ML estimates for materials that may not exist:

ML-r2SCAN meta-GGA run on YPt3 (Pm-3m) finished: intrinsic resistivity at 300 K = 13.0 μΩ cm